A fitted model's guesses for possibly hypothetical materials.

Calculations on P0.7Ga0.3O2.2 deposited on GaSb with ML-r²SCAN with hybrid band edges (remark: a learned potential made the glass; this method failed a lab check) yield a CBO (insulator relative to the semiconductor) of 3.24 eV.
With ML-r2SCAN, we obtain for the Va_Os (q = 0) defect in Mo2Os5 [C2/c, No. 15] (Os-rich) a formation energy of 2.76 eV.
Calculations on Pt4AgSi [P4/mmm, No. 123] with ML-r2SCAN yield a bulk modulus K of 212 GPa.
Calculations on Ta4V2SrTe [Cmcm] with ML-PBEsol yield a bulk modulus K of 94 GPa.
Calculations on YMgPt2BeZn [Cm, No. 8] with ML-r2SCAN yield a formation enthalpy of -0.83 eV per atom.
With ML-r2SCAN, we obtain for the Ge3Se4 (110) surface [C2/m, No. 12] a surface formation energy of 0.13 J m-2.
With ML-r2SCAN, we obtain for the V5Si3/ZnSe (001) metal-semiconductor junction an interfacial energy of 1.47 J m-2.
Calculations on amorphous GaNbOx (Ga:Nb = 88:12) with ML-r2SCAN (remark: a learned potential made the glass) yield a static dielectric constant ε0 of 12.3.
Calculations on In0.1875Al0.125Ga0.6875P/In0.375Al0.625As0.6875P0.3125 on AlP0.3125Sb0.6875(001) with ML-HSE06+SOC (remark: this method failed a lab check) yield a valence band offset of the first layer with respect to the second layer of 0.18 eV.
Calculations on Ba4Sr12Cu9Ag3 [R-3m] with ML-HSE06 with spin-orbit coupling yield a predicted Eg of 0.00 eV.
Calculations on Ce4MnSi8Os4Ru7 [Amm2] with ML-r2SCAN yield a bulk modulus K of 179 GPa.
With ML-HSE06, we obtain for the K2Fe(SO4)2·6H2O (010) surface [P2_1/c, No. 14] (from the bulk band edges) an ionization potential of 5.13 eV.
With ML-r²SCAN+U and HSE06, we obtain for CoPO4 [Cmcm, No. 63] an electronic part of the relative permittivity (εel) of 4.18.
Calculations on the Va_O (q = 0) defect in ScTaO4 [I4_1/a, No. 88] (O-rich) with ML-r2SCAN yield a formation energy of 6.36 eV.
With ML-HSE06, we obtain for LaMg3VSe6 [I4/mcm, No. 140] a predicted Eg of 1.46 eV.
With ML-r2SCAN, we obtain for Nb24Al2In3Fe3 [Pmmm, No. 47] a plasma frequency of 2.54 eV.